Estimated by a model fitted to DFT

formula  functional  remark  W_sep [J/m^2]
cubic LuPd(100)/cubic TaC(100) interface  ML-estimated r2SCAN+rVV10  -  2.65
hexagonal MoTe2(0001)/rhombohedral RbTbSe2(11-20) interface  ML-estimated r2SCAN+rVV10  -  0.35
cubic PaIr3(100)/tetragonal SnF4(001) interface  ML-estimated r2SCAN+rVV10  this method failed a lab check: work of separation  1.75
monoclinic TaSe3(10-2)/rhombohedral Mo3Te4(01-12) interface  ML-estimated r2SCAN+rVV10  -  0.34
MoO2(100)/Sb(0001) interface  ML-estimated r2SCAN+rVV10  this method has passed no lab check, and failed one on pairs that react  0.52
rhombohedral Bi(0001)/rhombohedral RbDyS2(10-11) interface  ML-estimated r2SCAN+rVV10  this method failed a lab check: work of separation  0.33
orthorhombic Ni3B(001)/tetragonal Li2CN2(101) interface  ML-estimated r2SCAN+rVV10  this method failed a lab check: work of separation  1.12
orthorhombic ZrGe(110)/cubic Pt(110) interface  ML-estimated r2SCAN+rVV10  -  4.84
Fm-3m Ir2P(110) on Cmcm YSi(010)  ML-estimated r2SCAN+rVV10  -  3.47
tetragonal In(001)/tetragonal AuI(001) interface  ML-estimated r2SCAN+rVV10  this method failed a lab check: work of separation  0.28
Pbcn Mo2C(111) on Im-3m Ta(110)  ML-estimated r2SCAN+rVV10  -  4.62
hexagonal Tc(0001)/cubic RbGeI3(110) interface  ML-estimated r2SCAN+rVV10  this method failed a lab check: work of separation  1.45
Fm-3m NiSi2(110) on P63/mmc Ti3SiC2(0001)  ML-estimated r2SCAN+rVV10  -  4.32
hexagonal Mg(0001)/cubic TbHg(100) interface  ML-estimated r2SCAN+rVV10  -  1.71
cubic LaZn(100)/cubic Bi2Ru2O7(111) interface  ML-estimated r2SCAN+rVV10  -  4.86
cubic Ir(110)/orthorhombic OsSb2(101) interface  ML-estimated r2SCAN+rVV10  this method failed a lab check: work of separation  3.41